Approximate values from a learned model for real and hypothetical materials (not calculations):

| Formula | Symmetry | System | Functional | Result |
|---|---|---|---|---|
| TaMoO | P21 | (100) surface | ML-RPBE | adsorption energy of atomic nitrogen at the GGA-RPBE level -1.21 eV |
| Mg₃In₄ | No. 65 | (100) facet | ML-r2SCAN meta-GGA | O adsorption energy (r2SCAN) -1.44 eV |
| ZrCuAl | No. 38 | (100) facet | ML-r2SCAN meta-GGA | F adsorption energy (r2SCAN) -2.32 eV |
| Gd₂BO₂ | No. 139 | (101) facet | an ML model of the study of adsorption in HSE06+D4 (starting from r²SCAN's structures) | adsorption energy of fluorine from HSE06 with the D4 dispersion correction -2.83 eV |
| Sr₂Ni₅Zn₅ | No. 216 | (100) facet | ML-RPBE | adsorption energy of atomic hydrogen at the GGA-RPBE level -0.50 eV |
| Eu₂SnO₄ | No. 139 | (001) facet | ML-RPBE | adsorption energy of atomic oxygen at the GGA-RPBE level 1.48 eV |
| ordered Y₃Mg₂.₅Zn₀.₅Ga₅Rh₉ | No. 1 | (011̄) facet | ML-RPBE | adsorption energy of atomic nitrogen at the GGA-RPBE level -0.23 eV |
| SmCu₂Si₂ | No. 47 | (312) facet | ML-RPBE | adsorption energy of atomic sulfur at the GGA-RPBE level -1.72 eV |
| GeTaWS₇ | No. 10 | (110) facet | ML-r2SCAN meta-GGA | H adsorption energy (r2SCAN) -0.05 eV |
| Ta₅WCrS₅ | No. 107 | (001) facet | ML-r2SCAN meta-GGA | S adsorption energy (r2SCAN) 0.13 eV |
| Zn₂₁Ag₈Ir₇ | No. 156 | (101̄1) facet | an ML model of the study of adsorption in HSE06 (starting from r²SCAN's structures) | HSE06 adsorption energy of CO -1.83 eV |
| Fe₆NiGe | No. 166 | (0001) facet | an ML model of the study of adsorption in HSE06+D4 (starting from r²SCAN's structures) | adsorption energy of sulfur from HSE06 with the D4 dispersion correction -2.22 eV |